Surrogate-model predictions

compound & space group & system & method & result \\
\hline
wurtzite ZnO & P63mc & complex of a single Hf atom replacing Zn and an interstitial Mn atom at nearest-neighbour separation & surrogate HSE06 & defect-pair binding energy for Hf_Zn(+2) + Mn_i(+1) → Hf_Zn–Mn_i(+3) -0.96 eV \\
diamond cubic Si & - & nearest-neighbor pair of interstitial Si and Ag replacing a Si atom & estimated HSE06 & stabilization energy of the pair in Ag_Si(0) + Si_i(0) → Ag_Si–Si_i(0) 3.09 eV \\
HfO2 & Pca21 & Pd interstitial with charge +2, polar orthorhombic & ML-estimated r2SCAN & rate-limiting migration barrier 2.18 eV \\
zinc-blende ZnS & F-43m & 1NN complex of P on the S sublattice with Al substituting for Zn & ML-HSE06 & binding energy for E_F pinned at mid-gap 0.84 eV \\